Estimates for ideal, clean interfaces

film of I4̄2d CuGaSe₂(110) on Pnma Sb₂S₃(100); ML-estimated r2SCAN+rVV10; work of separation per unit area: 0.27 J m-2
Pnma ZrPtGe(001) on Fm-3m Co2MnGa(110); ML-estimated r2SCAN+rVV10; work of separation per unit area: 3.52 J m-2